Compound & Space group & System & Theory & Migration barrier [eV] \\
\hline
Pb$_{2}$Zr$_{3}$O$_{8}$ & C2/m & Pb vacancy hopping, ion charge: 2, path: the easiest & ML-HSE06 on a learned potential's paths & 1.24 \\
Sc$_{3}$AsO$_{6}$ & P4$_{2}$/m & O vacancy hopping, ion charge: -2, path: the easiest & ML-r2SCAN on a learned potential's paths & 0.82 \\
Nb$_{4}$AlZn$_{10}$GaC$_{4}$ & P$\bar{6}$ & Zn interstitial migration, path: the easiest & ML-r2SCAN on a learned potential's paths & 0.29 \\
SrSe$_{3}$ & Cmcm & Sr interstitial migration, path: the easiest & ML-r2SCAN+rVV10 on a learned potential's paths & 0.43 \\
Cs$_{5}$InPb$_{8}$ & R$\bar{3}$m & Pb interstitial migration, path: the easiest & ML-r2SCAN+rVV10 on a learned potential's paths & 0.34 \\
YGaO$_{3}$ & Pnma & Y vacancy hopping, ion charge: 3, path: the easiest & ML-r2SCAN on a learned potential's paths & 3.52 \\
SrLa$_{2}$Si$_{4}$Ge$_{2}$O$_{14}$ & P2$_{1}$/m & O interstitial migration, ion charge: -2, path: the easiest & ML-HSE06 on a learned potential's paths & 1.02 \\
ordered ZnSe$_{0.875}$S$_{0.125}$ & F$\bar{4}$3m & Zn interstitial migration, ion charge: 2, path: the easiest & ML-HSE06 on a learned potential's paths & 0.67 \\
Cs$_{4}$CdSbAs & R3m & As interstitial migration, path: the easiest & ML-HSE06 on a learned potential's paths & 0.52 \\
Pb$_{2}$Mn$_{3}$O$_{8}$ & R$\bar{3}$m & Pb interstitial migration, ion charge: 1, path: the easiest & ML-HSE06 on a learned potential's paths & 0.49 \\
Zr$_{15}$Cr$_{2}$Ga$_{6}$Ir$_{16}$ & F$\bar{4}$3m & Zr vacancy hopping, path: the easiest & ML-r2SCAN on a learned potential's paths & 2.04 \\
NpV$_{3}$S$_{6}$ & P6$_{3}$/mcm & S vacancy hopping, path: the easiest & ML-r2SCAN on a learned potential's paths & 1.44 \\
Cd$_{3}$Ga$_{2}$Ge$_{3}$O$_{12}$ garnet & - & O vacancy hopping, ion charge: -2, path: the easiest & ML-r2SCAN on a learned potential's paths & 0.92 \\
ZnSnP2 & I-42d & Zn migration by the vacancy mechanism, charge: 2, path: the easiest & ML-r2SCAN on a learned potential's paths & 1.82 \\
Ca3V2O8 & R-3m & Ca migration by the vacancy mechanism, charge: 2, path: the easiest & ML-r2SCAN on a learned potential's paths & 0.97 \\
Ta2NbN4 & I4/mmm & Ta migration by the interstitial mechanism, path: the easiest & ML-r2SCAN+rVV10 on a learned potential's paths & 1.82 \\
CuAuBe$_{2}$ & Fm$\bar{3}$m & Be vacancy hopping, path: the easiest & ML-r2SCAN on a learned potential's paths & 0.99 \\
LaNd$_{3}$O$_{6}$ & C2/c & Nd vacancy hopping, ion charge: 3, path: the easiest & ML-r2SCAN on a learned potential's paths & 2.34 \\
B$_{8}$O & Cm & O interstitial migration, ion charge: 2, path: the easiest & ML-HSE06 on a learned potential's paths & 1.07 \\
Ra4HfZr3O12 & I4mm & Ra migration by the vacancy mechanism, charge: 2, path: the easiest & ML-r2SCAN on a learned potential's paths & 3.98 \\
Lu$_{2}$Ge$_{2}$O$_{7}$ & Fd$\bar{3}$m & O vacancy hopping, ion charge: -2, path: the easiest & ML-HSE06 on a learned potential's paths & 0.74 \\
Th$_{5}$Ni$_{6}$Pt$_{9}$ & Pm$\bar{3}$m & Pt interstitial migration, path: the easiest & ML-r2SCAN on a learned potential's paths & 0.84 \\
Re$_{4}$B$_{7}$C & P$\bar{3}$m1 & B interstitial migration, path: the easiest & ML-r2SCAN on a learned potential's paths & 1.05 \\
W4SeS7 & P63mc & W migration by the vacancy mechanism, charge: 3, path: the easiest & ML-HSE06 on a learned potential's paths & 2.51 \\